According to ML-hybrid DFT (HSE06), a tantalum-on-dysprosium antisite defect (TaDy) in double perovskite TaDySr₂O₆ (remark: further charges may be stable; 4f levels left out) has a transition level below conduction band (+1/0) of 0.57 eV.
According to ML-hybrid DFT (HSE06), a tungsten dopant on a niobium site (WNb) in foordite (Nb₂SnO₆) (remark: further charges may be stable) has a transition level below conduction band (+1/0) of 0.65 eV.
At the ML-r2SCAN with HSE06 band edges level, a praseodymium dopant on a calcium site (PrCa) in Mg₂CaAs₂ (P3̄m1) (remark: further charges may be stable; 4f levels left out) shows a transition level below conduction band (+1/0) of 0.12 eV.
At the ML-r2SCAN+rVV10 with HSE06 band edges level, Te on Cd's site in CdTe (F-43m) (remark: further charges may be stable) shows a transition level below conduction band (+1/0) of 1.07 eV.
At the ML-DD-RSH-CAM level, interstitial hydrogen (Hᵢ) in Cd₃Rb₂O₄ (Fddd) (remark: further charges may be stable) shows a transition level below conduction band (+1/0) of 0.24 eV.
At the ML-DD-RSH-CAM level, N on O's site in BaZn(BO3)F (P-6) (remark: further charges may be stable) shows a transition level below conduction band (+1/0) of 5.47 eV.
According to ML-r2SCAN with HSE06 band edges, a tellurium dopant on a nitrogen site (TeN) in LiSi₂N₃ (Cmc2₁) (remark: further charges may be stable) has a transition level below conduction band (+1/0) of 1.88 eV.
At the ML-r2SCAN+rVV10 with HSE06 band edges level, a bromine dopant on a selenium site (BrSe) in SrLu₂Se₄ (Fd3̄m) (remark: further charges may be stable) shows a transition level below conduction band (+1/0) of 0.08 eV.
At the ML-DD-RSH-CAM level, a sulfur dopant on a nitrogen site (SN) in RbC₄N₅ (P2₁/c) (remark: further charges may be stable) shows a transition level below conduction band (+1/0) of 2.91 eV.
According to ML-r2SCAN with HSE06 band edges, interstitial hydrogen (Hᵢ) in NaCsS (P4/nmm) (remark: further charges may be stable) has a transition level below conduction band (+1/0) of 1.36 eV.
At the ML-hybrid DFT (HSE06) level, interstitial H in Zn4CoCuSe6 (Pca21) (remark: further charges may be stable) shows a transition level below conduction band (+1/0) of 1.11 eV.
According to ML-DD-RSH-CAM, a tungsten dopant on a tantalum site (WTa) in Ta₃RbO₈ (C2/c) (remark: further charges may be stable) has a transition level below conduction band (+1/0) of 1.56 eV.
According to ML-hybrid DFT (HSE06), a molybdenum dopant on a niobium site (MoNb) in NbAu₃Te₄ (P4̄3m) (remark: further charges may be stable) has a transition level below conduction band (+1/0) of 0.90 eV.
According to ML-DD-RSH-CAM, a carbon dopant on an oxygen site (CO) in Ra₂CaB₂O₆ (R3̄m) (remark: further charges may be stable) has a transition level below conduction band (+1/0) of 4.38 eV.
According to ML-hybrid DFT (HSE06), a lanthanum-on-barium antisite defect (LaBa) in CdLa₂BaS₅ (I4/mcm) (remark: further charges may be stable) has a transition level below conduction band (+1/0) of 0.02 eV.
At the ML-hybrid DFT (HSE06) level, Rh on In's site in InWN3 (R3c) (remark: further charges may be stable) shows a transition level below conduction band (+1/0) of 1.36 eV.
At the ML-hybrid DFT (HSE06) level, a tin dopant on an indium site (SnIn) in InIrZrMg (F4̄3m) (remark: further charges may be stable) shows a transition level below conduction band (+1/0) of 0.03 eV.
According to ML-DD-RSH-CAM, a fluorine dopant on a selenium site (FSe) in GeAsSe (C2/m) (remark: further charges may be stable) has a transition level below conduction band (+1/0) of 0.61 eV.
According to ML-r2SCAN with HSE06 band edges, a nitrogen dopant on an oxygen site (NO) in mazorite (Ba₃P₂O₈) (remark: further charges may be stable) has a transition level below conduction band (+1/0) of 5.75 eV.
At the ML-hybrid DFT (HSE06) level, a cerium-on-sodium antisite defect (CeNa) in PuCeNa₂S₅ (Pnma) (remark: further charges may be stable) shows a transition level below conduction band (+1/0) of 0.15 eV.
According to ML-hybrid DFT (HSE06), a chlorine dopant on an oxygen site (ClO) in NaZrO₅As (C2/c) (remark: further charges may be stable) has a transition level below conduction band (+1/0) of 1.41 eV.
According to ML-r2SCAN with HSE06 band edges, interstitial hydrogen (Hᵢ) in Ga₂BaO₄ (P2₁/c) (remark: further charges may be stable) has a transition level below conduction band (+1/0) of 0.59 eV.
At the ML-hybrid DFT (HSE06) level, an oxygen dopant on a fluorine site (OF) in MgRbF₃ (P6₃/mmc) (remark: further charges may be stable) shows a transition level below conduction band (+1/0) of 7.56 eV.
According to ML-r2SCAN with HSE06 band edges, a tellurium-on-bismuth antisite defect (TeBi) in In₄Bi₂Te₉ (P3̄c1) (remark: further charges may be stable) has a transition level below conduction band (+1/0) of 0.37 eV.